Learned estimates of DFT results for known or invented materials:

Compound & Symmetry & Case & Functional & Remark & Acceptor ionization energy (-1/0) [eV] \\
\hline
ZnGeP$_2$ & I-42d, No. 122 & P self-interstitial & ML-hybrid DFT (HSE06) & further charges may be stable & 1.2 \\
BaSi2O5 & P-1 & O vacancy & ML-DD-RSH-CAM & further charges may be stable & 8.2 \\
InVO$_4$ & P2/c, No. 13 & Si on the vanadium site & ML-hybrid DFT (HSE06) & further charges may be stable & 0.9 \\
MgZnSe$_2$ & Pna2$_1$, No. 33 & Fe on the Zn site & ML-r²SCAN+rVV10 with HSE06 band edges & further charges may be stable & 3.0 \\
PtTiO$_4$ & C2/m, No. 12 & Ti vacancy & ML-hybrid DFT (HSE06) & further charges may be stable & 1.1 \\
Sr$_3$(BO$_3$)As & P6$_3$/mmc, No. 194 & Fe on the Sr site & ML-hybrid DFT (HSE06) & further charges may be stable & 2.3 \\
CdZnTe$_2$ & P3m1, No. 156 & Co on the Zn site & ML-hybrid DFT (HSE06) & further charges may be stable & 1.4 \\
Tl$_2$Te$_3$ & Pnma, No. 62 & Sb on the Te site & ML-r²SCAN+rVV10 with HSE06 band edges & further charges may be stable & 0.1 \\
La$_2$Zr$_2$O$_7$ & C2/m, No. 12 & Si on the La site & ML-DD-RSH-CAM & further charges may be stable & 6.4 \\
La2O3 & C2/m & O vacancy & ML-r²SCAN with HSE06 band edges & further charges may be stable & 4.7 \\
Cs3CeY2Te6 & C2/m & Ce vacancy & ML-r²SCAN+rVV10 with HSE06 band edges & further charges may be stable & 0.8 \\
SrCuScS$_3$ & C2/m, No. 12 & Mg on the Sc site & ML-hybrid DFT (HSE06) & further charges may be stable & 0.0 \\